Learned estimates of DFT results for possibly hypothetical materials (not first-principles results)

At the ML-r²SCAN level, NaPdF3 (space group P-1) (T/K = 300) shows a median free path (heat carriers) of 10.3 nm. According to ML-r2SCAN+U, CsRbCr2F8 (space group Pccn) (T/K = 300) has a median free path (heat carriers) of 2.29 nm. According to ML-r2SCAN+rVV10, CrPSe3Te (space group C2/m) (T/K = 300) has a median free path (heat carriers) of 55 nm. At the ML-r2SCAN+U+rVV10 level, Fr3Cr2F9 (space group P63/mmc) (T/K = 300) shows a median free path (heat carriers) of 12.6 nm. At the ML-r2SCAN+U+rVV10 level, Rb3Cr2Br9 (space group P63/mmc) (at 300 K) shows a median free path (heat carriers) of 6.9 nm. According to ML-r²SCAN, CaSnN2 (space group Fd-3m) (T/K = 300) has a median free path (heat carriers) of 120 nm. According to ML-r2SCAN+rVV10, SrTeS3 (space group Pnma) (T/K = 300) has a median free path (heat carriers) of 7.9 nm. At the ML-r²SCAN level, Nb4B3P3WO25 (space group P-1) (at 300 K) shows a median free path (heat carriers) of 17.4 nm. At the ML-r2SCAN+rVV10 level, Sr5Te4Se (space group I4/mmm) (at 300 K) shows a median free path (heat carriers) of 28.1 nm. At the ML-r²SCAN level, Sr3HgF8 (space group I4/mmm) (T/K = 300) shows a median free path (heat carriers) of 22.9 nm. At the ML-r²SCAN level, Ca2Sm2Ge2SeO8 (space group P21) (T/K = 300) shows a median free path (heat carriers) of 8.6 nm. According to ML-r²SCAN, Ca2WO3F4 (space group Cc) (T/K = 300) has a median free path (heat carriers) of 9.0 nm. According to ML-r2SCAN+rVV10, TlTmSe2 (space group R-3m) (T/K = 300) has a median free path (heat carriers) of 10.3 nm. According to ML-r2SCAN+U, RbNiF3 (space group C2/m) (T/K = 300) has a median free path (heat carriers) of 11.1 nm. According to ML-r2SCAN+U, MoNiF6 (space group P21/c) (at 300 K) has a median free path (heat carriers) of 17.9 nm. According to ML-r²SCAN, KAu(SO4)2 (space group P-1) (T/K = 300) has a median free path (heat carriers) of 5.2 nm.